Estimated by a model fitted to DFT

Pm-3m SrTl(100) on Fd-3m LiZn(100) by estimated r2SCAN+rVV10 => work of separation (WoS) 1.53 J/m^2
I4/mcm CuAl₂(110) on R-3m Sb(0001) by estimated r2SCAN+rVV10 => work of separation (WoS) 0.85 J/m^2
Pm-3m Pd₃Sn(100) on Fd-3m LaRh₂(111) by estimated r2SCAN+rVV10 => work of separation (WoS) 3.15 J/m^2
P63/mmc CuS(0001) on Im-3m W(100) by estimated r2SCAN+rVV10 => work of separation (WoS) 4.48 J/m^2
Pm-3m ThTe(110) on P-4m2 InGaSb₂(100) [zincblende (110)] by estimated r2SCAN+rVV10 (remark: this method failed a lab check: work of separation) => work of separation (WoS) 1.22 J/m^2
P4/mmm CoPt(100) on P6/mmm ScB₂(11-20) by estimated r2SCAN+rVV10 => work of separation (WoS) 4.61 J/m^2
C2/c Nb₂O₅(100) on P4₂/nmc ZrO₂(100) by estimated r2SCAN+rVV10 => work of separation (WoS) 1.58 J/m^2
Fm-3m Pd(111) on Pbcn V₂C(010) by estimated r2SCAN+rVV10 => work of separation (WoS) 4.68 J/m^2
P6₃/mmc Li₃P(0001) on R-3 CrBr₃(0001) by estimated r2SCAN+rVV10 => work of separation (WoS) 0.37 J/m^2
R-3m CsICl₂(12-32) on I4/mmm Ca₄P₂O(101) by estimated r2SCAN+rVV10 => work of separation (WoS) 1.24 J/m^2
Pnma SrZnO2(001) on Pnma SrY2O4(100) by estimated r2SCAN+rVV10 => work of separation (WoS) 1 J/m^2
Pm-3m ZrRh₃(100) on P4/mmm Ba₂Nb₅O₉(001) by estimated r2SCAN+rVV10 => work of separation (WoS) 2 J/m^2